Machine-learning estimates, not calculations

compound	theory	remark	result
F-43m GaN(100)/Fm-3m LiBr(100)	surrogate r²SCAN+rVV10	-	separation work 0.94 J m-2
P-3m1 TiTe2(0001)/R-3m PdCoO2(01-12)	surrogate r²SCAN+rVV10	-	separation work 0.58 J m-2
I4/mmm XeF2(101)/Pn-3m Cu2O(110)	surrogate r²SCAN+rVV10	-	separation work 1.38 J m-2
Si-terminated RuSi(111)–Al3Sc(111) interface	surrogate r²SCAN+rVV10	this method has passed no lab check, and failed one on pairs that react	ideal work of separation (W_sep) 2.57 J m-2
P4/mmm MnIr(110)/P6_3/mmc Dy(0001)	surrogate r²SCAN+rVV10	-	separation work 3.78 J m-2
Pnma IrSi(101)/R-3 ScCl3(0001)	surrogate r²SCAN+rVV10	this method failed a lab check: work of separation	separation work 0.27 J m-2
Cmcm Y3Ge4(001)/Fm-3m Li3Sb(110)	surrogate r²SCAN+rVV10	this method failed a lab check: work of separation	separation work 1.06 J m-2
P6/mmm BaAg5(0001)/P6_3/mmc TiSe(10-10)	surrogate r²SCAN+rVV10	-	separation work 1.02 J m-2
P-3m1 Ta2C(0001)/Fm-3m SrF2(111)	surrogate r²SCAN+rVV10	this method failed a lab check: work of separation	separation work 0.64 J m-2
I4/mcm W5Si3(100) on P213 RuSi(100)	surrogate r²SCAN+rVV10	this method failed a lab check: work of separation	separation work 3.67 J m-2
Fm-3m Co2MnAl(100)/I4/mmm In(101)	surrogate r²SCAN+rVV10	-	separation work 2.62 J m-2
P4_2/mnm CoGa3(111)/R-3c Ti2O3(0001)	surrogate r²SCAN+rVV10	-	separation work 2.19 J m-2
Fm-3m HfN(100)/Fm-3m NaI(100)	surrogate r²SCAN+rVV10	this method failed a lab check: work of separation	separation work 0.58 J m-2
C2/m CoGe(100)/Cmcm Al2TiO5(010)	surrogate r²SCAN+rVV10	this method failed a lab check: work of separation	separation work 1 J m-2
Ibam SiS2(100)/R-3 MgPdF6(01-12)	surrogate r²SCAN+rVV10	-	separation work 0.22 J m-2
P6/mmm YGa2(0001)/P2_1/m HfSe3(001)	surrogate r²SCAN+rVV10	this method failed a lab check: work of separation	separation work 2.47 J m-2